Surrogate-model predictions

α-Pt$_{2}$Si(112)/fcc Pt(111) interface | ML-predicted r2SCAN+rVV10 | interface separation energy 3.52 J m-2
Pm-3m HfRu(111) on Im-3m W(110) | ML-predicted r2SCAN+rVV10 | interface separation energy 5.01 J m-2
trigonal Ti$_{2}$O(0001)/perovskite SrBiO$_{3}$(011) interface | ML-predicted r2SCAN+rVV10 (remark: this method failed a lab check: work of separation) | interface separation energy 5.25 J m-2
tetragonal Ni$_{3}$P(110)/cubic BeS(100) interface | ML-predicted r2SCAN+rVV10 (remark: this method failed a lab check: work of separation) | interface separation energy 1.13 J m-2
cubic Sc$_{3}$InN(100)/rhombohedral Bi$_{2}$GeTe$_{4}$(0001) interface | ML-predicted r2SCAN+rVV10 (remark: this method failed a lab check: work of separation) | interface separation energy 1.93 J m-2
Al(001) on a Sr$_{2}$TiO$_{4}$(001) substrate | ML-predicted r2SCAN+rVV10 (remark: this method failed a lab check: a work of adhesion's change between two substrates) | work of interfacial separation per unit area 1.03 J m-2
Mn5Si3-type Y$_{5}$Si$_{3}$(0001)/hexagonal LaCu$_{2}$(0001) interface | ML-predicted r2SCAN+rVV10 | interface separation energy 2.7 J m-2
cubic Pd$_{3}$Sn(111)/cubic CoSi$_{2}$(111) interface | ML-predicted r2SCAN+rVV10 | interface separation energy 2.89 J m-2
orthorhombic CaSO$_{4}$(001)/trigonal MgI$_{2}$(0001) interface | ML-predicted r2SCAN+rVV10 | interface separation energy 0.21 J m-2
tetragonal CuGaS$_{2}$(110)/cubic AlSb(110) interface | ML-predicted r2SCAN+rVV10 | interface separation energy 0.6 J m-2
MAX-phase V$_{2}$GaC(0001)/monoclinic Hf$_{2}$Te(001) interface | ML-predicted r2SCAN+rVV10 | interface separation energy 2.71 J m-2
cubic ThN(100)/L21 Co$_{2}$FeSi(100) interface | ML-predicted r2SCAN+rVV10 | interface separation energy 3.31 J m-2
Sn(100) on TiB(210) (FeB structure) | ML-predicted r2SCAN+rVV10 (remark: this method has passed no lab check, and failed one on pairs that react) | work of interfacial separation per unit area 2.4 J m-2
Fm-3m Cu(110) on P6/mmm AlB2(10-12) | ML-predicted r2SCAN+rVV10 | interface separation energy 3.09 J m-2
orthorhombic YGe$_{3}$(010)/cubic GaP(110) interface | ML-predicted r2SCAN+rVV10 (remark: this method failed a lab check: work of separation) | interface separation energy 1.69 J m-2
hexagonal Ta$_{4}$AlC$_{3}$(0001)/tetragonal FePd(001) interface | ML-predicted r2SCAN+rVV10 | interface separation energy 4.97 J m-2
hexagonal Yb$_{3}$Si$_{5}$(10$\bar{1}$1)/Ruddlesden-Popper Ba$_{2}$ZrS$_{4}$(001) interface | ML-predicted r2SCAN+rVV10 (remark: this method failed a lab check: work of separation) | interface separation energy 0.84 J m-2
hexagonal Tb(0001)/rhombohedral RbYS$_{2}$(10$\bar{1}$4) interface | ML-predicted r2SCAN+rVV10 (remark: this method failed a lab check: work of separation) | interface separation energy 0.97 J m-2
tetragonal W$_{2}$B(211)/WC-type MoP(10$\bar{1}$1) interface | ML-predicted r2SCAN+rVV10 | interface separation energy 4.52 J m-2
orthorhombic perovskite SrRuO$_{3}$(100)/cubic CdTe(110) interface | ML-predicted r2SCAN+rVV10 (remark: this method failed a lab check: work of separation) | interface separation energy 0.67 J m-2
rhombohedral MoS$_{2}$(0001)/tetragonal La$_{2}$Pd$_{2}$O$_{5}$(110) interface | ML-predicted r2SCAN+rVV10 | interface separation energy 0.65 J m-2
tetragonal TaP(103)/fcc Pd(110) interface | ML-predicted r2SCAN+rVV10 | interface separation energy 3.61 J m-2
α-W(110)/orthorhombic Na$_{3}$AgO$_{2}$(011) interface | ML-predicted r2SCAN+rVV10 (remark: this method failed a lab check: work of separation) | interface separation energy 1.62 J m-2
cubic LiI(100)/hexagonal SrAgP(10$\bar{1}$0) interface | ML-predicted r2SCAN+rVV10 | interface separation energy 0.5 J m-2
orthorhombic Cd$_{2}$GeAs$_{4}$(001)/cubic BeS(110) interface | ML-predicted r2SCAN+rVV10 | interface separation energy 0.25 J m-2
orthorhombic ScGe(010)/cubic SrPd$_{2}$(110) interface | ML-predicted r2SCAN+rVV10 | interface separation energy 2.53 J m-2
orthorhombic TiGe$_{2}$(010)/orthorhombic Cu$_{2}$GeTe$_{3}$(010) interface | ML-predicted r2SCAN+rVV10 | interface separation energy 1.04 J m-2
tetragonal CuAl$_{2}$(110)/hexagonal CuS(0001) interface | ML-predicted r2SCAN+rVV10 | interface separation energy 1.68 J m-2
Pd(111) on a MgB-terminated MgB$_{2}$(10$\bar{1}$4) substrate | ML-predicted r2SCAN+rVV10 (remark: this method has passed no lab check, and failed one on pairs that react) | work of interfacial separation per unit area 3.62 J m-2
orthorhombic Nb$_{3}$B$_{4}$(001)/orthorhombic Ta$_{5}$B$_{6}$(010) interface | ML-predicted r2SCAN+rVV10 | interface separation energy 6.29 J m-2
Cmcm YSi(010) on Cmc21 ZrGeTe4(010) | ML-predicted r2SCAN+rVV10 (remark: this method failed a lab check: work of separation) | interface separation energy 1.21 J m-2
Pm-3m VIr3(110) on Pm-3m PrMg(110) | ML-predicted r2SCAN+rVV10 | interface separation energy 4.38 J m-2